## MgCd3Se4 (P-6), Mg(Cd) center, at the allowed chemical potentials that minimize its formation energy
ML-r2SCAN with HSE06 band edges results
remark: further charges may be stable
defect formation energy E^f for a mid-gap Fermi level: -0.01 eV

## AlGeAsO6 (Pmn2_1), F(i) center
an ML model of the study of a defect (r2SCAN, against HSE06's band edges) results
remark: further charges may be stable
defect formation energy (DFE) with EF at the center of the band gap, under defect-favoring growth conditions: 5.98 eV